Estimates, from a fitted model

# ML-estimated a lattice parameter [Å]; ML-estimated room-temperature thermal conductivity [W m⁻¹ K⁻¹]
Ce₀.₇₈Ho₀.₂₂ (R-3m) 5.39 7.6
Co₃Gd₄Ce (I4/mcm) 8.5 3.94
SnOs₂Er (Fm-3m) 6.7 16.6
Pt₅Ni₅C₂ (F-43m) 6.19 17.5
HoP₂ (I4/mcm) 6.7 3.50
Zn₂Ti₀.₂Ge₀.₈O₄ (I-4) 10.0 3.81
RuLiO₂ (R-3m) 3.12 6.9
CeRhIn₄.₆Sn₀.₄ (P4/mmm) 4.71 26.8
Cu₂La₂GeO₇ (P-42₁m) 6.6 2.69
Eu0.54Ba0.46Cd2As2 (P-3m1) 4.52 1.75
CeCu₁.₆Co₅.₄O₁₂ (Im-3) 7.5 6.1
Nb7Pb3S15 (P63/mcm) 6.16 4.31
CuGa₂S₄ (Fd-3m) 8.6 2.18
Sr₁.₅Cd₀.₅FeCoS₅.₈₉ (I4/m) 9.4 1.32
O₃Pr₀.₀₀₃Sr₀.₉₉₅₅Ti₀.₂₈Zr₀.₇₂ (I4/mcm) 5.40 3.45
Zr₁.₆₉Nb₀.₃₁Al₀.₅Ge₀.₅C (P6₃/mmc) 3.41 19.6
Tl₄TbNb (P6₂22) 5.94 15.6
TlV₀.₄Ru₀.₆F₆ (R-3) 8.9 0.70
Ga₂EuGe₂ (P4/nmm) 4.27 12.4
GeAg (P4/mmm) 3.93 36.0
Ti₀.₂₃Sn₀.₇₇O₂ (P4₂/mnm) 4.75 19.6
InGaMnO₄ (I-42m) 6.9 7.1
Rb2ZnGeTe4 (I-42m) 9.1 0.73
Al₄PtGd₂Ge₂ (I4/mmm) 4.24 13.3